According to ML-r2SCAN+rVV10 with HSE06 band edges, Fm-3m Au(110) on P21/m HfSe3(001) (remark: this method failed a lab check) has an electron barrier of 0.15 eV.
At the ML-r2SCAN+rVV10 with HSE06 band edges level, Fm-3m HoS(100) on I4/mcm KInTe2(110), fit 2 (remark: this method failed a lab check; 4f levels left out) shows an electron barrier of -0.06 eV.
According to ML-r2SCAN+rVV10 with HSE06 band edges, a cubic NbRh3(110) contact on tetragonal MgF2(100) (remark: this method failed a lab check) has an electron barrier of 2.63 eV.
According to ML-r2SCAN+rVV10 with HSE06 band edges, P4/mmm NbIr(101) on F-43m CdSe(110) (remark: this method failed a lab check) has an electron barrier of -0.33 eV.
According to ML-r2SCAN+rVV10 with HSE06 band edges, Pnma TiSi(110) on Fm-3m MgO(100) (remark: this method failed a lab check) has an electron barrier of 2.89 eV.
According to ML-r2SCAN+rVV10 with HSE06 band edges, a tetragonal Ta4N5(100) contact on tetragonal SrTiN2(001) (remark: this method failed a lab check) has an electron barrier of 0.12 eV.
At the ML-r2SCAN+rVV10 with HSE06 band edges level, a hexagonal YB2(11-20) contact on orthorhombic La3TaO7(001) (remark: this method failed a lab check) shows an electron barrier of 1.25 eV.
At the ML-r2SCAN+rVV10 with HSE06 band edges level, P63/mmc NiAs(10-10) on F-43m CdSe(100) (remark: this method failed a lab check) shows an electron barrier of 0.32 eV.
At the ML-r2SCAN+rVV10 with HSE06 band edges level, a cubic ScPd3(110) contact on trigonal Er2O2Se(0001) (remark: this method failed a lab check; 4f levels left out) shows an electron barrier of 1.60 eV.
According to ML-r2SCAN+rVV10 with HSE06 band edges, Fm-3m Au(110) on Cccm SrGa2Te4(010) (remark: this method failed a lab check) has an electron barrier of 0.07 eV.
At the ML-r2SCAN+rVV10 with HSE06 band edges level, a tetragonal MoO2(100) contact on orthorhombic YFeO3(110) (remark: this method failed a lab check) shows an electron barrier of 1.18 eV.
At the ML-r2SCAN+rVV10 with HSE06 band edges level, a hexagonal TaSi2(10-10) contact on hexagonal CuScO2(11-20) (remark: this method failed a lab check) shows an electron barrier of 1.44 eV.
According to ML-r2SCAN+rVV10 with HSE06 band edges, a cubic Cu(100) contact on orthorhombic MgSiN2(120) (remark: this method failed a lab check) has an electron barrier of 3.20 eV.
At the ML-r2SCAN+rVV10 with HSE06 band edges level, a hexagonal Pd2Si(10-10) contact on trigonal Mg3Sb2(0001) (remark: this method failed a lab check) shows an electron barrier of 0.24 eV.
According to ML-r2SCAN+rVV10 with HSE06 band edges, a rhombohedral As(0001) contact on orthorhombic AlO2H(100), lattice match 2 (remark: this method failed a lab check) has an electron barrier of 4.13 eV.
At the ML-r2SCAN+rVV10 with HSE06 band edges level, a cubic Mo(110) contact on hexagonal InGaO3(0001) (remark: this method failed a lab check) shows an electron barrier of -0.21 eV.
According to ML-r2SCAN+rVV10 with HSE06 band edges, a cubic Cu3Au(111) contact on monoclinic SrAl4O7(100) (remark: this method failed a lab check) has an electron barrier of 2.44 eV.
According to ML-r2SCAN+rVV10 with HSE06 band edges, Fm-3m Pt(111) on Immm LiC(011), fit 4 (remark: this method failed a lab check) has an electron barrier of 1.31 eV.
According to ML-r2SCAN+rVV10 with HSE06 band edges, R-3m PdCoO2(01-12) on P-4m2 InGaSb2(112) [zincblende (110)] (remark: this method failed a lab check) has an electron barrier of -0.01 eV.
According to ML-r2SCAN+rVV10 with HSE06 band edges, P63/mmc Ti2AlC(0001) on R-3m KLaO2(0001) (remark: this method failed a lab check) has an electron barrier of 4.43 eV.
According to ML-r2SCAN+rVV10 with HSE06 band edges, Fm-3m Ag(110) on C2/c LiTa3O8(010) (remark: this method failed a lab check) has an electron barrier of 0.56 eV.
At the ML-r2SCAN+rVV10 with HSE06 band edges level, a rhombohedral Sb(0001) contact on tetragonal Tb2O2Te(101), lattice match 4 (remark: this method failed a lab check; 4f levels left out) shows an electron barrier of 1.62 eV.
At the ML-r2SCAN+rVV10 with HSE06 band edges level, a tetragonal Ni2B(101) contact on cubic ScN(100) (remark: this method failed a lab check) shows an electron barrier of 0.10 eV.
According to ML-r2SCAN+rVV10 with HSE06 band edges, a cubic Na(110) contact on tetragonal HfSiO4(100) (remark: this method failed a lab check) has an electron barrier of 1.70 eV.
At the ML-r2SCAN+rVV10 with HSE06 band edges level, a hexagonal Er(10-10) contact on cubic Lu2Ti2O7(100) (remark: this method failed a lab check; 4f levels left out) shows an electron barrier of 0.39 eV.
At the ML-r2SCAN+rVV10 with HSE06 band edges level, a hexagonal RhTe(10-10) contact on rhombohedral LaCuO2(11-20) (remark: this method failed a lab check) shows an electron barrier of 2.75 eV.
According to ML-r2SCAN+rVV10 with HSE06 band edges, a cubic Al(110) contact on tetragonal SrAu2O4(100) (remark: this method failed a lab check) has an electron barrier of 0.94 eV.
According to ML-r2SCAN+rVV10 with HSE06 band edges, a tetragonal NbRu(101) contact on cubic ScNiBi(110) (remark: this method failed a lab check) has an electron barrier of 0.18 eV.
At the ML-r2SCAN+rVV10 with HSE06 band edges level, I4/mmm VNi3(001) on R-3m GeSb2Te4(0001) (remark: this method failed a lab check) shows an electron barrier of -0.08 eV.
At the ML-r2SCAN+rVV10 with HSE06 band edges level, a tetragonal W5Si3(101) contact on orthorhombic BiVO4(010) (remark: this method failed a lab check) shows an electron barrier of 0.44 eV.
At the ML-r2SCAN+rVV10 with HSE06 band edges level, a hexagonal TaSi2(0001) contact on orthorhombic AlGaN2(100) [wurtzite (11-20)] (remark: this method failed a lab check) shows an electron barrier of 1.63 eV.
At the ML-r2SCAN+rVV10 with HSE06 band edges level, an orthorhombic Ni2Si(101) contact on orthorhombic Ba2ZnBi2(010) (remark: this method failed a lab check) shows an electron barrier of 0.14 eV.